Machine-learning estimates, not calculations

pyrite-type PdSb2(110)/cubic Cu3Au(110) junction by surrogate r2SCAN+rVV10 -> ideal work of separation (W_sep) 2.2 J/m^2